Learned estimates of DFT results for known or invented materials:

We ran ML-r2SCAN with HSE06 band edges on HfRh3 on 6H-SiC(0001) (remark: this method failed a lab check) and found that its n-type barrier height is 1.22 eV.

We ran ML-r2SCAN with HSE06 band edges on a BaSi6 contact on F-terminated diamond(110) (remark: this method failed a lab check) and found that its n-type barrier height is 0.49 eV.

We ran ML-r2SCAN with HSE06 band edges on a NbIr3 contact on β-Ga2O3(100) (remark: this method failed a lab check) and found that its n-type barrier height is 0.71 eV.

When a Ti2AlC contact on Si(001), with interfacial Au is calculated with ML-r2SCAN with HSE06 band edges (remark: this method failed a lab check), the n-type barrier height is 0.40 eV.